NiCu7Pt4 in #2 by ML-r²SCAN => rms Fermi velocity 4.74 ×10⁵ m/s